Estimates, from a fitted model

# ML-estimated band gap E_g [electronvolts]; ML-estimated bulk modulus [GPa]; ML-estimated formation enthalpy per atom [eV/atom]
Sn0.97Si0.03Te 0.25, 37, -0.29
LiV3Bi4O12 1.85, 77, -1.9
YTaSe4 0.88, 44, -1.3
YSeBiO2 1.18, 80, -2.2
ZnSnN1.6C0.4 1.76, 80, -0.03
NaBaSbTe3 1.06, 23, -1.0
ReSO 1.26, 190, -1.0
EuCe5As2S9Cl5 2.26, 54, -2.1
Ir4AlSmPr4O17 0.56, 160, -2.5
KAg2Bi0.1Sb0.9S4 2.09, 31, -0.45
Hg7.5As4Cl5.6Br0.4 1.85, 30, -0.47
Cs2LiScCl2.34Br3.66 4.89, 18, -2.2
V2Sr3S7 0.75, 49, -1.7
Li0.95Na0.05F 12.34, 65, -3.2
ordered CdSn0.5Ge0.5As2 (I-4) 0.37, 64, -0.13
Ga0.06Al0.94Sb 1.57, 57, -0.26
CdNaP 1.07, 46, -0.45
BiSmO3 2.85, 80, -2.5
Bi1.9Sb0.1Te3 0.17, 35, -0.16
Pna21 AlCeS3 2.19, 62, -1.9
CrAs0.98Ge0.02Te3 0.28, 34, -0.21
I213 AsH3OI6 1.64, 9, -0.35
Cs3BiSbBr9 2.39, 14, -1.3
Lu0.4Cr0.6Br3 2.14, 15, -1.4